# A fitted model's guesses for real and hypothetical materials (not first-principles results)

compound	symmetry	case	theory	remark	result
FeIr2Ni	I-4m2	-	ML-r2SCAN	-	plasma frequency 4.0 eV
Tb4YEr6Sb3S9	P2/c	-	ML-r2SCAN+rVV10	-	shear modulus 52 GPa
Nb2Se3(10-1)/hexagonal MoS2(0001) stack	-	-	ML-r2SCAN+rVV10 with HSE06 band edges	this method failed a lab check	electron barrier 0.7 eV
Ca2SiO4 (calcium orthosilicate)	P21/c	Ge-on-Si substitution (Ge_Si), in the growth that favours it most	ML-r2SCAN with HSE06 band edges	further charges may be stable	formation energy with Fermi level in mid gap 0.2 eV
Y2TaMnSi2	P-4m2	-	ML-PBEsol	-	phonon-limited resistivity at 300 K 67 μΩ cm
Mo3Al4Si2	C2	(101) surface	ML-r2SCAN	-	surface energy 2.1 J/m2
largely disordered IrSr in contact with SiO2	-	-	ML-r2SCAN	a learned potential made the glass; this method failed a lab check	effective work function 2.9 eV
(221)-oriented intermetallic BaFe6 surface	Pm-3m	-	ML-r2SCAN	-	work function 2.9 eV